Estimates for ideal, clean interfaces

Formula & Theory & Remark & Result \\
\hline
P6/mmm niobium diboride (0001)/Fm-3m strontium chloride (111) & ML-r2SCAN+rVV10 & this method failed a lab check: work of separation & work of separation per unit area 0.7 J m⁻² \\
I4/mcm pentamolybdenum trisilicide (100)/I4_1/a zirconium germanate (001) & ML-r2SCAN+rVV10 & this method failed a lab check: work of separation & work of separation per unit area 1.6 J m⁻² \\
Fm-3m TiN(100) on Fm-3m PaN(100) & ML-r2SCAN+rVV10 & - & work of separation per unit area 2 J m⁻² \\
Fddd titanium disilicide (010)/F-43m gallium antimonide (110) & ML-r2SCAN+rVV10 & this method failed a lab check: work of separation & work of separation per unit area 1.4 J m⁻² \\
Pbcn divanadium carbide (110)/Pm-3m SrTl(100) & ML-r2SCAN+rVV10 & - & work of separation per unit area 2.8 J m⁻² \\
I4/mmm strontium orthotitanate (001)/P-42_1m barium tritelluride (001) & ML-r2SCAN+rVV10 & - & work of separation per unit area 0.4 J m⁻² \\
F-43m gallium antimonide (100)/Fm-3m sodium iodide (110) & ML-r2SCAN+rVV10 & - & work of separation per unit area 0.3 J m⁻² \\
iron(110) bonded to β-YF3-type yttrium fluoride (111) & ML-r2SCAN+rVV10 & this method failed a lab check: a work of adhesion's change between two substrates & interface separation energy 0.9 J m⁻² \\
F-43m indium arsenide (110)/Fm-3m cadmium fluoride (110) & ML-r2SCAN+rVV10 & - & work of separation per unit area 0.7 J m⁻² \\
I4_1md niobium phosphide (101)/F-43m gallium antimonide (110) & ML-r2SCAN+rVV10 & this method failed a lab check: work of separation & work of separation per unit area 1.8 J m⁻² \\
F-43m CuBr(110) on R-3m AgScO2(0001) & ML-r2SCAN+rVV10 & - & work of separation per unit area 0.8 J m⁻² \\
Pm-3m CuAu3(100)/R-3m RbErO2(0001) & ML-r2SCAN+rVV10 & this method failed a lab check: work of separation & work of separation per unit area 0.5 J m⁻² \\